Q: What does ML-HSE06 + SOC give for the In0.1875Al0.25Ga0.5625As/Al0.5Ga0.5As0.5625P0.4375 heterojunction (substrate: GaAs(001)) (remark: this method failed a lab check)?
A: The band offset VBM(In0.1875Al0.25Ga0.5625As) − VBM(Al0.5Ga0.5As0.5625P0.4375) is 0.4 eV.

Q: What does ML-r2SCAN with HSE06 band edges give for Li replacing Cd (LiCd) in GaCdPS in R3m (remark: further charges may be stable)?
A: The charge-state transition level (1+/0) referenced to the VBM is 0.1 eV.

Q: What does ML-r2SCAN+rVV10 with HSE06 band edges give for Cl replacing S (ClS) in strontium trisulfide (SrS3) in P-42_1m (remark: further charges may be stable)?
A: The acceptor ionization energy (0/1-) is 1.2 eV.

Q: What does ML-r2SCAN+U give for VFeCr2O6 in P2_1/c?
A: The bulk modulus B_0 is 218 GPa.

Task: estimate the ML-r2SCAN+rVV10 result for amorphous Al28.6Mg9.9Ti2.9O58.6 (remark: a learned potential made the glass).
Answer: Young modulus 140 GPa

Task: estimate the ML model of a dielectric-dependent hybrid + SOC result for the sodium antimonate/lanthanum scandate heterojunction (substrate: KTaO3(001)) (remark: this method failed a lab check).
Answer: band offset VBM(NaSbO3) − VBM(LaScO3) -0.6 eV

Task: estimate the ML-r2SCAN and r2SCAN+rVV10 result for Ba4SnO5 in I4.
Answer: ε_∞ 4.4

Task: estimate the ML-DFT (r2SCAN) result for La3Al2Si6N13 in P-1.
Answer: effective mass of a hole (m*_h) 2.1 m_0